ZrPtIr (Pnma) / ML-DFT-r2SCAN / spectral reflectance R(λ) at 633 nm 54 %
La<sub>2</sub>Zn<sub>5</sub>Sn (P-4m2, No. 115) / ML-DFT-r2SCAN / spectral reflectance R(λ) at 633 nm 57 %
NbAlZnCo<sub>3</sub> (P-31m, No. 162) / ML-DFT-r2SCAN / spectral reflectance R(λ) at 633 nm 54 %
Mg<sub>2</sub>ZrSn<sub>3</sub>Ge (Immm, No. 71) / ML-DFT-r2SCAN / spectral reflectance R(λ) at 633 nm 62 %